Machine-learning estimates

Calculations on La2MnAlO6 (P21/c) (at 300 K) with ML-r2SCAN+U yield a median group velocity of heat-carrying phonons of 3.23 km s⁻¹. With ML-r2SCAN meta-GGA, we obtain for KOH·4H2O (P21/c) (at 300 K) a median group velocity of heat-carrying phonons of 2.23 km s⁻¹.